Hf3As4 is characterized by an ML-estimated coefficient of thermal conductivity of 4.35 W m⁻¹ K⁻¹.